PtRh4Ru4 in I4/mmm, tetragonal | ML-r²SCAN | plasma frequency 6.23 eV